Machine-learning estimates, not calculations

estimated r²SCAN+rVV10 predicts that cubic MgAg(111) deposited on hexagonal Zr3Al3C5(0001) has a separation work of 2 J m-2.
estimated r²SCAN+rVV10 predicts that Im-3m Nb(100) on R-3m ScAlCO(01-12) (remark: this method failed a lab check: work of separation) has a separation work of 2.72 J m-2.
estimated r²SCAN+rVV10 gives cubic ZrRu(110) deposited on cubic MgSe2(110) (remark: this method failed a lab check: work of separation) a separation work of 2.75 J m-2.
estimated r²SCAN+rVV10 predicts that L12 ScRh3(110) deposited on cubic K2PtCl6(110) (remark: this method failed a lab check: work of separation) has a separation work of 1.73 J m-2.